ML estimates for materials that may not exist (not simulated directly).

bilayer InGaS3 by ML-r2SCAN+rVV10 (remark: this method failed a lab check) => work of adhesion (W_ad) 0.259 J m⁻²
PtI2 (2L) by ML-r2SCAN+rVV10 (remark: this method failed a lab check) => work of adhesion (W_ad) 0.313 J m⁻²
SbPO4 (2L) by ML-r2SCAN+rVV10 (remark: this method failed a lab check) => work of adhesion (W_ad) 0.381 J m⁻²
TaRhI4 (2L) by ML-r2SCAN+rVV10 (remark: this method failed a lab check) => work of adhesion (W_ad) 0.252 J m⁻²
Sr2CuO2Br2 (2L) by ML-r2SCAN+rVV10 (remark: this method failed a lab check) => work of adhesion (W_ad) 0.297 J m⁻²
bilayer NbTe2I2 by ML-r2SCAN+rVV10 (remark: this method failed a lab check) => work of adhesion (W_ad) 0.238 J m⁻²
ZrO2 (2L) by ML-r2SCAN+rVV10 (remark: this method failed a lab check) => work of adhesion (W_ad) 0.399 J m⁻²
As2SO6 (2L) by ML-r2SCAN+rVV10 (remark: this method failed a lab check) => work of adhesion (W_ad) 0.315 J m⁻²
NbFeTe4 (2L) by ML-r2SCAN+rVV10 (remark: this method failed a lab check) => work of adhesion (W_ad) 0.365 J m⁻²
MgAl2Te4 (2L) by ML-r2SCAN+rVV10 (remark: this method failed a lab check) => work of adhesion (W_ad) 0.226 J m⁻²
bilayer LiReO2F4 by ML-r2SCAN+rVV10 (remark: this method failed a lab check) => work of adhesion (W_ad) 0.296 J m⁻²
HfNI (2L) by ML-r2SCAN+rVV10 (remark: this method failed a lab check) => work of adhesion (W_ad) 0.277 J m⁻²
LaPtTe4 (2L) by ML-r2SCAN+rVV10 (remark: this method failed a lab check) => work of adhesion (W_ad) 0.426 J m⁻²
CrAgAs2S6 (2L) by ML-r2SCAN+rVV10 (remark: this method failed a lab check) => work of adhesion (W_ad) 0.281 J m⁻²
SbTe2 (2L) by ML-r2SCAN+rVV10 (remark: this method failed a lab check) => work of adhesion (W_ad) 0.362 J m⁻²
YCBr (2L) by ML-r2SCAN+rVV10 (remark: this method failed a lab check) => work of adhesion (W_ad) 0.226 J m⁻²
InSb2S4Cl (2L) by ML-r2SCAN+rVV10 (remark: this method failed a lab check) => work of adhesion (W_ad) 0.412 J m⁻²
bilayer ZrNI by ML-r2SCAN+rVV10 (remark: this method failed a lab check) => work of adhesion (W_ad) 0.261 J m⁻²
VAgP2S6 (2L) by ML-r2SCAN+rVV10 (remark: this method failed a lab check) => work of adhesion (W_ad) 0.249 J m⁻²
CuSe2Ni (2L) by ML-r2SCAN+rVV10 (remark: this method failed a lab check) => work of adhesion (W_ad) 0.447 J m⁻²
FeOCl (2L) by ML-r2SCAN+rVV10 (remark: this method failed a lab check) => work of adhesion (W_ad) 0.222 J m⁻²
SnI4O12 (2L) by ML-r2SCAN+rVV10 (remark: this method failed a lab check) => work of adhesion (W_ad) 0.732 J m⁻²
bilayer AcBr2 by ML-r2SCAN+rVV10 (remark: this method failed a lab check) => work of adhesion (W_ad) 0.206 J m⁻²
VPS3 (2L) by ML-r2SCAN+rVV10 (remark: this method failed a lab check) => work of adhesion (W_ad) 0.264 J m⁻²